Compound  Symmetry  Method  Absorption of a small sphere in water (400 to 700 nm) [μm²/μm³]
SrScAg  #129  ML-DFT-r2SCAN  33.5
Hf4GaN2  #63  ML-DFT-r2SCAN  15.7
Sr2Pd2Ge  C2/c  ML-DFT-r2SCAN  24.5
Sr6Ir2Si  #69  ML-DFT-r2SCAN  25.8
Hf3Ir  P63/mmc  ML-DFT-r2SCAN  14.1
Cu2Ni2Sn5Sb5Au8  #12  ML-DFT-r2SCAN  13.7
Re2Tc2OsCN  Pmmm  ML-DFT-r2SCAN  7.65
CaPt4P2  #136  ML-DFT-r2SCAN  17.7
Ni2PtAl2Si  #164  ML-DFT-r2SCAN  19.0
MgIrFeNi  #216  ML-DFT-r2SCAN  12.9
V5Au3  #65  ML-DFT-r2SCAN  10.4
Li2Ag3AlGe4  #162  ML-DFT-r2SCAN  13.9
FeNi5GePt5  Pmmm  ML-DFT-r2SCAN  13.1
CaAu7In2Si2  #12  ML-DFT-r2SCAN  17.4
MgZr2TiC  #123  ML-DFT-r2SCAN  13.6
BaIn3Rh4  #166  ML-DFT-r2SCAN  21.4
TaTe4Co  F-43m  ML-DFT-r2SCAN  13.1
TiRhAlIn  #119  ML-DFT-r2SCAN  11.7
Sc8As3VSe4  #166  ML-DFT-r2SCAN  13.4
Y8SiGe16Pt12Au3  #115  ML-DFT-r2SCAN  15.8
VRuAg2  #129  ML-DFT-r2SCAN  11.8
Sr2Ag4Ga3  #64  ML-DFT-r2SCAN  23.1
RbAgSnBi2  P2  ML-DFT-r2SCAN  12.8
Y4Re3Ni3Sb6  #17  ML-r2SCAN+rVV10  12.0
Ba36La8Sc3Ti  #6  ML-DFT-r2SCAN  35.7
Au7Sn2Al2  #44  ML-DFT-r2SCAN  14.0
AlFe5Ni2WAu  #216  ML-DFT-r2SCAN  12.0
Ba4YGe6Pt  #189  ML-DFT-r2SCAN  13.5
In8Ga3Bi2  #12  ML-DFT-r2SCAN  6.22
CeMn3Si5Pd5  P41  ML-DFT-r2SCAN  15.5
Ta2OsAs2  #128  ML-DFT-r2SCAN  10.6
Ta6GeBi  #51  ML-DFT-r2SCAN  11.2